Learned estimates of DFT results for known or invented materials (not calculations)

ML-HSE06 hybrid DFT run on Ba21OPo6S8F12 (Cm) finished: predicted band gap = 2.5 eV
ML-r2SCAN with HSE06 band edges run on Ca3Au on Ge(110) (remark: this method failed a lab check) finished: electron barrier = 0.6 eV
ML-r2SCAN meta-GGA run on K in Ni at 650 K finished: free energy of segregation to grain boundaries = -2.0 eV
ML-r2SCAN meta-GGA run on Tl2LaCeS4 (P2/m) finished: electronic permittivity by r2SCAN = 6.2
ML-r2SCAN meta-GGA run on Nb5Rh4Pt (P4/mmm) finished: plasma frequency = 6.8 eV
ML-r2SCAN+rVV10 with HSE06 band edges run on film of R-3 Mo3Te4(10-11) on Cmc2_1 BaMgF4(010) (remark: this method failed a lab check) finished: electron barrier = 4.1 eV
ML-r2SCAN+rVV10 with HSE06 band edges run on RbScTeS (R-3m, no. 166), rubidium monovacancy (remark: further charges may be stable) finished: transition level above valence band (0/-1) = 0.0 eV
ML-r2SCAN+rVV10 run on Cs2NpCl6 (P41212) (remark: without LO-TO splitting) finished: top optical phonon = 298 cm-1